README: all listed values are machine-learned estimates of what the stated method would give and should not be cited as calculations or measurements. Some random noise has been added.

The ML-predicted HSE06 functional places the binding energy (energy released when two neutral defects form a neutral pair) for a defect pair in germanium with a substitutional Cu atom next to Re on the Ge sublattice at about -0.1 eV.
We consider the P-on-Si substitution and a single Na interstitial in adjacent positions in the silicon lattice (remark: all defects neutral), for which the ML-predicted HSE06 pairwise binding energy is about 0.54 eV.
ML-predicted HSE06 | the first-neighbour pair formed by Mo occupying one Si site and a vacant lattice site in silicon (remark: all defects neutral) | defect-pair binding energy | about 2.5 eV
Method: ML-predicted HSE06; property: neutral-pair binding energy (positive when the pair is more stable than its separate neutral parts); structure: a single Li atom replacing Ge adjacent to an interstitial Ta atom in SiGe; value: 2.67 eV.
As for substitutional S on the Ge site next to one Al atom in place of a host Ge atom in SiGe, ordered as zinc blende (the real alloy is random), the binding energy (cost of moving the two defects far apart, all species neutral) with ML-predicted HSE06 comes out at 0.97 eV.
At the ML-predicted HSE06 level, the pairwise binding energy for the first-neighbour pair formed by one P atom in place of a host Si atom and W at a site normally held by Ge in SiGe (F-43m) (remark: all defects neutral) is 1.9 eV.
